Learned estimates of DFT results for known or invented materials (not calculations).

| Formula | Theory | Remark | Ideal work of separation (W_sep) [J m⁻²] |
|---|---|---|---|
| V(110) on Al-ended Ti2AlN(0001) (211 MAX structure) | ML-r2SCAN+rVV10 | this method failed a lab check | 4.08 |
| CuZn(110)–rock salt-structured CaO(110) interface | ML-r2SCAN+rVV10 | this method failed a lab check | 1.51 |
| TiN(001)–lithium niobate-structured LiTaO₃(11−20) interface | ML-r2SCAN+rVV10 | this method failed a lab check | 1.67 |
| Al(001)–rock salt-structured KBr(001) interface | ML-r2SCAN+rVV10 | this method failed a lab check | 0.25 |
| TiAl(101) on LiYF4(101) (scheelite structure) | ML-r2SCAN+rVV10 | this method failed a lab check | 0.66 |
| Ba(110) on Si3N4(10−10) (β-silicon nitride structure) | ML-r2SCAN+rVV10 | this method failed a lab check | 2.31 |
| Hf(0001)–BN(110) (zinc blende type) interface | ML-r2SCAN+rVV10 | this method failed a lab check | 3.19 |
| K(110) on Mo2N(100) (anti-anatase structure) | ML-r2SCAN+rVV10 | this method failed a lab check | 0.89 |
| RuAl(110)–andalusite-structured Al₂SiO₅(101) interface | ML-r2SCAN+rVV10 | this method failed a lab check | 0.93 |
| Ni(001)–TiAl-terminated antiperovskite-structured Ti₃AlN(001) interface | ML-r2SCAN+rVV10 | this method failed a lab check | 4.43 |
| Na(110)–rutile-structured ZnF₂(110) interface | ML-r2SCAN+rVV10 | this method failed a lab check | 1.04 |
| Ni(001)–Ca-terminated orthorhombic perovskite-structured CaZrO₃(010) interface | ML-r2SCAN+rVV10 | this method failed a lab check | 1.52 |
| Ir(001)–ζ-Fe2N-structured Mo₂C(110) interface | ML-r2SCAN+rVV10 | this method failed a lab check | 5.22 |
| Tl(0001)–rhenium diboride-structured ReB₂(11−20) interface | ML-r2SCAN+rVV10 | this method failed a lab check | 1.99 |
| Zn(0001)–lithium metasilicate-structured Li₂SiO₃(100) interface | ML-r2SCAN+rVV10 | this method failed a lab check | 0.42 |
| Ni(111)–ilmenite-structured MgTiO₃(10−14) interface | ML-r2SCAN+rVV10 | this method failed a lab check | 1.25 |